Properties predicted by machine learning for materials that may not exist (not first-principles results).

Task: estimate the ML-r²SCAN+rVV10 result for Cr2I2O11 [Pna2_1].
Answer: conduction-band density-of-states effective mass 8.7 m0

Task: estimate the ML-r2SCAN meta-GGA result for MgAgBi7Pb7 [P6_3/mcm].
Answer: interband imaginary permittivity ε″ at 0.5 eV 116

Task: estimate the ML-r2SCAN meta-GGA result for Eu2HoNbO6 [P2_1/c].
Answer: bulk/shear modulus ratio 2.12

Q: What does ML-r2SCAN meta-GGA give for PdTaSn [P4/nmm]?
A: The interband imaginary permittivity ε″ at 0.5 eV is 31.6.

Task: estimate the ML-r²SCAN+U shifted to the HSE06 gap result for FeGeF7 [Pnna].
Answer: ideal PCE at 0.5 μm absorber thickness (direct transitions only) 0.0 %

Q: What does ML-r²SCAN+rVV10 shifted to the HSE06 gap give for Te14H13BrN2O2S [P-1]?
A: The Δn at 589 nm is 1.09.

Task: estimate the ML-r²SCAN+rVV10 and r²SCAN result for ordered GeSe0.5S0.5 [Pmc2_1].
Answer: elastic constant C11 85 GPa

Task: estimate the ML-r2SCAN meta-GGA result for RuGe6Fe [P4/mmm].
Answer: Θ_D 374 K

Q: What does ML-r2SCAN meta-GGA give for Ti5Re4 [P-3m1]?
A: The bulk/shear modulus ratio is 2.59.

Q: What does ML-r2SCAN meta-GGA give for La7AlIn4GaNi3Pd2 [Amm2]?
A: The v_l is 3.75 km/s.

Task: estimate the ML-r2SCAN meta-GGA result for Sc4As2OSe [P2/m].
Answer: average speed of sound 3.99 km/s

Task: estimate the ML-r2SCAN meta-GGA result for LaIr3Y2 [P6/mmm].
Answer: absorption cross section per particle volume (C_abs/V) for a small sphere immersed in water, 400 to 700 nm 15.0 μm²/μm³